# Machine-learning estimates for possibly hypothetical materials (not simulated directly)

crystal	symmetry	functional	Δn at 589 nm
C15H14Br2N2O3	P-1	ML-r²SCAN+rVV10 shifted to the HSE06 gap	0.45
TlK2SbCl6	R3	ML-r²SCAN shifted to the HSE06 gap + SOC	0.025